Ag2SiTe2S (Cmc21, No. 36), Te vacancy, Δμ at the growth limit of lowest defect ΔHf; ML-r2SCAN+rVV10 with HSE06 band edges (remark: further charges may be stable); midgap formation energy 1.23 eV